compound & method & remark & n-type barrier height [eV] \\
\hline
tantalum trialuminide/SiGe(001) Schottky contact & ML-r2SCAN with HSE06 band edges & this method failed a lab check & 0.55 \\